According to ML-r²SCAN, Re-doped Al at 900 K has a segregation free energy at grain boundaries (ΔF_seg) of -0.29 eV.

According to ML-r2SCAN+rVV10, the (110) surface plane of Ca2AlNbO6 in Fm-3m, No. 225 (from the bulk band edges) has a VBM depth below vacuum of 6.95 eV.

At the ML-HSE level, CaCuAs in Pnma, No. 62 shows an estimated band gap of 0.46 eV.

According to ML-r2SCAN+rVV10, the (110) surface plane of Ca3SbP in Pm-3m, No. 221 has a VBM depth below vacuum of 2.41 eV.

At the ML-DD-RSH-CAM level, zinc-site lithium in zinc tin nitride in I-42d, No. 122 (remark: further charges may be stable) shows a (0/-) acceptor level above the valence band of 0.17 eV.

According to ML-r2SCAN+U and HSE06, Cr11O12 in P-1, No. 2 has an electronic dielectric constant of 5.67.

According to ML-r2SCAN+rVV10 with HSE06 band edges, P-3m1 SnSe2(0001) on R-3m LaCuO2(01-12) has a VBO (SnSe2 relative to LaCuO2) of -0.13 eV.

According to an ML model of the study of adsorption in HSE06+D4 (starting from r2SCAN's structures), the (10-14) surface of PrNi5Mg in P63/mmc has an adsorption energy ΔE_H calculated with HSE06+D4 of -1.05 eV.

According to ML-r2SCAN+rVV10, the (210) surface plane of Y3SiN in P4/mbm, No. 127 has a surface energy σ of 1.38 J m⁻².

At the ML-r2SCAN+rVV10 level, the VN(100)/1L-MoSSe (Se side down) junction shows a work of separation without relaxation of 0.57 J m⁻².

According to ML-HSEsol, Sc2S5 in C2 has a static k value of 13.1.

According to an ML model of a learned potential, amorphous Ta62Si34Mg4 oxynitride with 27% N has a density (d) of 5.77 g/cm3.

At the ML-r2SCAN with HSE06 band edges level, phosphorus-site bismuth in manganese tetraphosphide in Cc, No. 9 (in the growth that favours it most) (remark: further charges may be stable) shows an E_form (EF at midgap) of 1.77 eV.

According to ML-r2SCAN+rVV10, K14Ti7In2Te22S5 in Cmcm, No. 63 has an effective mass of a hole (m*h) of 1.54 m0.

According to ML-r²SCAN, amorphous Si0.85Ga0.15O1.73N0.13 (remark: a learned potential made the glass) has a DC dielectric constant of 4.64.

At the ML-r2SCAN with HSE06 band edges level, germanium-site boron in ordered HgSn0.5Ge0.5Se2 in Pmn2_1, No. 31 (in the growth that favours it most) (remark: further charges may be stable) shows an E_form (EF at midgap) of 1.04 eV.

At the ML-HSE level, bismuth-site tellurium in trigonal cesium bismuth bromide (remark: further charges may be stable) shows a (+/0) donor level above the valence band of 1.71 eV.

At the ML-r²SCAN level, Co6Ge2Si in Amm2, No. 38 shows a bare plasma frequency ωpl of 2.13 eV.

According to an ML model of a dielectric-dependent hybrid with spin–orbit coupling, the Na0.5Ag0.5TaO3/SrHfO3 heterojunction on a (001) K0.5Ag0.5TaO3 substrate (remark: this method failed a lab check) has a CBO (SrHfO3 relative to Na0.5Ag0.5TaO3) of 2.04 eV.

According to an ML model of a dielectric-dependent hybrid with spin–orbit coupling, SrZr0.25Hf0.75O3/SrHf0.25Ti0.75O3 on SrSnO3(001) (remark: this method failed a lab check) has a VBO (SrZr0.25Hf0.75O3 relative to SrHf0.25Ti0.75O3) of -0.64 eV.

At the ML model of a learned potential level, amorphous 81.7SiO2·10.1La2O3·8.3Sc2O3 shows a density (d) of 3.15 g/cm3.

At the ML-r2SCAN+rVV10 level, amorphous Y7Se93 (remark: a learned potential made the glass) shows a mass per unit volume of 4.32 g/cm3.

At the ML-r2SCAN+rVV10 level, the HfSiS/1L-ZrSe2 junction shows a work of separation without relaxation of 0.27 J m⁻².

According to ML-r²SCAN, lead metastannate in Pm-3m, No. 221 has an enthalpy of formation of -1.52 eV/atom.

At the ML-r²SCAN level, a neutral tantalum vacancy in orthorhombic lanthanum tantalate (Ta-rich) shows a defect formation enthalpy ΔHf of 15.42 eV.

At the ML-r²SCAN level, HfNbInGeO8 in P4_1, No. 76 shows a shear modulus G of 81 GPa.

According to ML-r2SCAN+rVV10, the (201) surface plane of BaAu2Ni2 in C2/m, No. 12 has a vacuum work function of 3.29 eV.

According to ML-r²SCAN, F-doped Cu at 500 K has a segregation free energy at grain boundaries (ΔF_seg) of -0.97 eV.

At the ML-r2SCAN+rVV10 level, rhombohedral NaHF2(01-12) grown on cubic InP(100), lattice match 2 (remark: this method failed a lab check) shows an ideal work of separation of 0.39 J m⁻².

At the ML-r2SCAN+rVV10 with HSE06 band edges level, cubic TiPtGe(100) on tetragonal Ba3TiS5(001) shows a VBO (TiPtGe relative to Ba3TiS5) of 0.99 eV.

At the ML-r2SCAN+rVV10 level, orthorhombic Ag3Sn(100) grown on hexagonal WN(0001) (remark: this method failed a lab check) shows an ideal work of separation of 3.64 J m⁻².

According to ML-r2SCAN+rVV10, C8H2O3F2 in C2/c, No. 15 has an estimated band gap of 2.78 eV.